We used a machine-learned model to estimate what the named method would give for every value below; these are not calculations or measurements. Some random noise has been added.

The ML-r2SCAN+rVV10 data give the relaxed separation energy per unit area for the Be (0001)/YB2 (10-11) (aluminium diboride type) boundary decorated with 13.9 S atoms per square nanometre (remark: this method has passed no lab check, and failed one on pairs that react) as 2.51 J/m².
The interstitial detachment energy (cost of moving the added interstitial far from the cluster, all species neutral) for F at an interstitial site added to a single As3V defect in silicon (Si), according to ML-HSE06, is 3.1 eV.
For a system consisting of ScNi2Ga (relaxed from COD 1523490) on Si (111) with Ga on the Si sublattice at the interface (remark: an idealized interface), the ML-r2SCAN best-site segregation energy (interface minus semiconductor interior) is -1.1 eV.
Method: ML-r2SCAN; property: segregation energy (best interface site versus semiconductor bulk, negative values favour pile-up); structure: one Cr atom in an interstitial position sitting between the V3Si film and the Ge (110) surface (remark: an idealized interface); value: -2.44 eV.
Going by ML-HSE06, the binding energy (positive if they attract) (between neutral defects) for Sb on Se's site next to interstitial Na in zinc-blende ZnSe (F-43m) should be about 2.1 eV.
ML-HSE06 | Sc on Al's site next to interstitial Li in wurtzite AlN (P63mc) | pair binding energy (neutral pair from neutral constituents, > 0 is attractive) | 1.0 eV
For the total neutral-cluster binding energy of a complex of one vacancy and one Sb and one As on adjoining lattice sites in diamond cubic Si (Fd-3m), ML-HSE06 yields about 3.14 eV.
The ML-r2SCAN+rVV10 result for the relaxed separation work of an overlayer of Al (111) on AlF3 (01-12) (rhombohedral trifluoride type) with H impurities at 1.1e15 cm⁻² at the buried interface (remark: this method failed a lab check: a work of adhesion's change between two substrates) is 0.81 J/m².
[ML-HSE06] The association energy (neutral defects, > 0 is attractive) for a H atom occupying an O lattice site adjacent to a Co interstitial defect in anatase TiO<sub>2</sub> (I4<sub>1</sub>/amd, #141) is 2.28 eV.
The binding energy (positive if they attract) (between neutral defects) that ML-HSE06 assigns to a defect pair of C at an interstitial site and an Al atom occupying a B lattice site (C_i–Al_B) in c-BN is 0.1 eV.
Within ML-r2SCAN, the relaxed separation energy per unit area for the CuAu (101)-on-LiF (001) (rock salt type) interface carrying O at a coverage of 0.17 ML (remark: not checked against measurements) comes to 0.1 J/m².
ML-HSE06 | the Na_{i}–Cu_{i} complex in bromellite (beryllium oxide) | complex binding energy for neutral defects (positive means attraction) | 1.70 eV
